{"formula": "orthorhombic CCa3N4P2", "sg": "#62", "xc": "ML-r²SCAN", "Frohlich coupling strength for holes": 2.87}
{"formula": "hexagonal Bi2O9Si3", "sg": "#176", "xc": "ML-r²SCAN", "Frohlich coupling strength for holes": 3.8}
{"formula": "orthorhombic AgCsSe", "sg": "#63", "xc": "ML-r2SCAN+rVV10 and r2SCAN", "Frohlich coupling strength for holes": 3.06}
{"formula": "hexagonal calcium zinc oxysulfide", "sg": "#186", "xc": "ML-r²SCAN", "Frohlich coupling strength for holes": 2.12}
{"formula": "monoclinic KSe3Tl", "sg": "#14", "xc": "ML-r2SCAN+rVV10 and r2SCAN", "Frohlich coupling strength for holes": 2.15}
{"formula": "KBiF4", "sg": "I41/a", "xc": "ML-r²SCAN", "Frohlich coupling strength for holes": 12.7}
{"formula": "monoclinic AgGa2LiSe2Te2", "sg": "#5", "xc": "ML-r2SCAN+rVV10 and r2SCAN", "Frohlich coupling strength for holes": 0.60}
{"formula": "orthorhombic B2BaGe2O8", "sg": "#62", "xc": "ML-r²SCAN", "Frohlich coupling strength for holes": 12.5}
{"formula": "trigonal Nd14H20C10O25", "sg": "#164", "xc": "ML-r2SCAN+rVV10 and r2SCAN", "Frohlich coupling strength for holes": 6.1}
{"formula": "As4Se3S3", "sg": "Pmc21", "xc": "ML-r2SCAN+rVV10 and r2SCAN", "Frohlich coupling strength for holes": 1.41}
{"formula": "orthorhombic N9Si2Sr7Ta", "sg": "#71", "xc": "ML-r²SCAN", "Frohlich coupling strength for holes": 3.5}
{"formula": "orthorhombic H3MgNa3O12Th3Zn2", "sg": "#38", "xc": "ML-r²SCAN", "Frohlich coupling strength for holes": 5.7}
{"formula": "LaS2", "sg": "P-1", "xc": "ML-r2SCAN+rVV10 and r2SCAN", "Frohlich coupling strength for holes": 2.06}
{"formula": "Ba6ScAl(BO3)6", "sg": "R-3", "xc": "ML-r²SCAN", "Frohlich coupling strength for holes": 11.3}
{"formula": "NaSeCN", "sg": "Pnma", "xc": "ML-r²SCAN", "Frohlich coupling strength for holes": 4.6}
{"formula": "LuSeBr", "sg": "Pmmn", "xc": "ML-r2SCAN+rVV10 and r2SCAN", "Frohlich coupling strength for holes": 1.92}
{"formula": "tetragonal potassium tetraperoxotantalate", "sg": "#121", "xc": "ML-r²SCAN", "Frohlich coupling strength for holes": 14.1}
{"formula": "orthorhombic AlLuS5Sr2", "sg": "#36", "xc": "ML-r²SCAN", "Frohlich coupling strength for holes": 2.84}
{"formula": "monoclinic Ag3P11", "sg": "#8", "xc": "ML-r²SCAN", "Frohlich coupling strength for holes": 0.065}
{"formula": "triclinic In4KS8Se6Y5", "sg": "#2", "xc": "ML-r²SCAN", "Frohlich coupling strength for holes": 2.65}
{"formula": "triclinic Cd3Nb6O21Sb2", "sg": "#2", "xc": "ML-r²SCAN", "Frohlich coupling strength for holes": 5.2}
{"formula": "hexagonal AlInSe2", "sg": "#176", "xc": "ML-r2SCAN+rVV10 and r2SCAN", "Frohlich coupling strength for holes": 1.61}
{"formula": "Cd2Bi2As4S12O3", "sg": "P-31m", "xc": "ML-r²SCAN", "Frohlich coupling strength for holes": 2.70}
{"formula": "orthorhombic BaS6Te3", "sg": "#36", "xc": "ML-r2SCAN+rVV10 and r2SCAN", "Frohlich coupling strength for holes": 1.56}